Calculated results with some random noise added

Calculations on the (Zn_Ga + Mg_Ga) complex in wurtzite gallium mononitride with approximate HSE06 yield a complex binding energy for neutral defects (positive = bound) of 0.63 eV.
With approximate HSE06, we obtain for the (v_Si + F_C) complex in 4H-carborundum (remark: v_Si can rearrange into a lower defect) a complex binding energy for F_C[+] + v_Si[3-] → (F_C-v_Si)[2-] (positive = bound) of 4.68 eV.
With approximate HSE06, we obtain for the (La_Zr + Ge_Zr) complex in m-zirconium(IV) oxide (remark: the host may rearrange around Ge_Zr–La_Zr(+1)) a complex binding energy for Ge_Zr[+] + La_Zr[0] → (Ge_Zr-La_Zr)[+] (positive = bound) of 1.02 eV.
With approximate HSE06, we obtain for the (Si_Hf + N_O) complex in monoclinic hafnium(IV) oxide (space group P21/c) (remark: some electrons of N_O–Si_Hf(-3) may be the host's own; some electrons of Si_Hf(-2) may be the host's own) a complex binding energy for N_O[-] + Si_Hf[2-] → (N_O-Si_Hf)[3-] (positive = bound) of -0.73 eV.